Machine-learning estimates, not calculations

surrogate r2SCAN+rVV10 gives tetragonal InGaAs₂ (001) [zincblende (100)] on a cubic CrN (100) substrate a work of separation of 1.2 J/m². surrogate r2SCAN+rVV10 predicts that cubic Si (100) on an orthorhombic ZnGeN₂ (100) substrate has a work of separation of 2.51 J/m². surrogate r2SCAN+rVV10 gives Ca(001) on AlF3(11−20) (rhombohedral trifluoride structure) (remark: this method failed a lab check: a work of adhesion's change between two substrates) a work of separation of 0.7 J/m². surrogate r2SCAN+rVV10 gives cubic Al (111) on a rhombohedral KNO₃ (112̄0) substrate (remark: this method failed a lab check: work of separation) a work of separation of 0.67 J/m². surrogate r2SCAN+rVV10 gives cubic Co₂MnAl (110) on a hexagonal Ta₄AlC₃ (0001) substrate a work of separation of 4.67 J/m². surrogate r2SCAN+rVV10 gives F-43m GaSb(100) on P-4m2 InGaSb2(001) [zincblende (100)] a work of separation of 1.76 J/m². surrogate r2SCAN+rVV10 predicts that hexagonal Er (101̄1) on a hexagonal MoS₂ (0001) substrate (remark: this method failed a lab check: work of separation) has a work of separation of 2.02 J/m². surrogate r2SCAN+rVV10 predicts that cubic YZn (111) on a cubic NiSi₂ (111) substrate has a work of separation of 2.71 J/m². surrogate r2SCAN+rVV10 gives orthorhombic NiSi (111) on a tetragonal Ba₃SiO₅ (112) substrate (remark: this method failed a lab check: work of separation) a work of separation of 0.91 J/m². surrogate r2SCAN+rVV10 predicts that tetragonal K₂PtCl₄ (201) on a tetragonal ZrO₂ (100) substrate has a work of separation of 0.55 J/m². surrogate r2SCAN+rVV10 gives I-42d CuPN2(100) on Fm-3m K2Pt(111) a work of separation of 1.74 J/m². surrogate r2SCAN+rVV10 predicts that Fm-3m Rh(111) on P42/mnm ZnF2(101) (remark: this method failed a lab check: work of separation) has a work of separation of 0.99 J/m². surrogate r2SCAN+rVV10 predicts that cubic Nb₃Sn (110) on a cubic NaBr (110) substrate (remark: this method failed a lab check: work of separation) has a work of separation of 0.74 J/m². surrogate r2SCAN+rVV10 predicts that tetragonal NbAs (001) on a trigonal GeO₂ (101̄1) substrate (remark: this method failed a lab check: work of separation) has a work of separation of 3.9 J/m². surrogate r2SCAN+rVV10 gives cubic MgPd (111) on an orthorhombic Nb₅B₆ (010) substrate a work of separation of 3.58 J/m². surrogate r2SCAN+rVV10 gives Im-3m Cs(100) on C2/m Gd3BiO3(100) (remark: this method failed a lab check: work of separation) a work of separation of 1.09 J/m². surrogate r2SCAN+rVV10 predicts that P-62m NaO(0001) on 6H SiC(0001)A has a work of separation of 2.02 J/m². surrogate r2SCAN+rVV10 gives rhombohedral RhF₃ (101̄4) on a tetragonal BaTiO₃ (110) substrate a work of separation of 2.33 J/m². surrogate r2SCAN+rVV10 gives cubic ScPt (110) on a cubic Al (100) substrate a work of separation of 2.89 J/m². surrogate r2SCAN+rVV10 predicts that cubic V₃Sn (100) on a rhombohedral GaGeTe (0001) substrate (remark: this method failed a lab check: work of separation) has a work of separation of 1.33 J/m². surrogate r2SCAN+rVV10 predicts that orthorhombic PtSi (011) on an orthorhombic NbB (111) substrate has a work of separation of 3.22 J/m². surrogate r2SCAN+rVV10 gives Cmcm YGe(001) on F-43m ZnSe(111)B (remark: this method failed a lab check: work of separation) a work of separation of 1.46 J/m². surrogate r2SCAN+rVV10 predicts that P63/mcm Hf5Si3(10-10) on Fm-3m Ir(110) has a work of separation of 6.16 J/m². surrogate r2SCAN+rVV10 predicts that cubic ScAl₃ (111) on a trigonal ZrS₂ (0001) substrate (remark: this method failed a lab check: work of separation) has a work of separation of 0.83 J/m².